Values estimated by a neural network for real and hypothetical materials.

[ML-r2SCAN+rVV10] (11-20)-oriented trigonal PdGeAs₂ surface (P-3m1, trigonal): surface energy per unit area = 0.82 J/m²
[ML-r2SCAN] (011)-oriented monoclinic AlCuSrSe₃ surface (P2₁/m, monoclinic): surface energy per unit area = 0.37 J/m²